Every entry in this file is a machine-learned estimate of what the listed functional would return, not a calculated or measured result. Some random noise has been added.

Applied to P on N's site next to interstitial Sc in beta-Si3N4 (P63/m), ML-HSE06 hybrid DFT gives the binding energy (positive if they attract) (between neutral defects) as 1.0 eV.
We report the ML-HSE06 hybrid DFT E_bind for neutral defects (positive means attraction) for the vacancy-Hf pair (v_{In}–Hf_{i}) in InP as about 4.7 eV.
The ML-HSE06 hybrid DFT data give the Eb (positive = bound) for neutral defects for C on Ga's site next to Sc on In's site in CuAu-I ordered InGaAs2 (P-4m2, an ordered alloy) as 0.3 eV.
The association energy (neutral pair from neutral constituents, positive means attraction) for a pair made of a substitutional bismuth impurity at the tungsten site and a scandium interstitial defect (Bi_W–Sc_i) in 2H-tungsten diselenide (No. 194), according to ML-HSE06 hybrid DFT, is 1.8 eV.
Density functional theory with ML-HSE06 hybrid DFT puts the complex binding energy (neutral defects, > 0 is attractive) for substitutional Li paired with substitutional vanadium in cubic diamond (C) at 7.77 eV.
